README: all listed values are machine-learned estimates of what the stated method would give and should not be cited as calculations or measurements. Some random noise has been added.

Modelling an extra Mn atom between lattice sites next to the Cl interstitial in litharge-type SnO with ML-HSE06, one finds that the neutral-pair binding energy is 0.2 eV.
For the NiAl(110)/rock salt-type VC(001) interface with 9.1 N atoms per square nanometre (remark: this method has passed no lab check, and failed one on pairs that react), the ML-r2SCAN+rVV10 work of separation after relaxation is 1.5 J/m2.
What does ML-r2SCAN+rVV10 give for the relaxed work of separation (cost per unit area of detaching the film, with the impurity on the more favourable face) of the interface between Ag(001) and rutile-type IrO2(101) containing a sheet density of 8.2e14 H atoms per cm² (remark: this method has passed no lab check, and failed one on pairs that react)? about 1.2 J/m2.
The short answer is that the ML-HSE06 pair binding energy (neutral charge states, negative if unbound) for La substituting for Ge next to the Al_Ge substitutional defect in SiGe, ordered as zinc blende (the real alloy is random) is 0.85 eV.
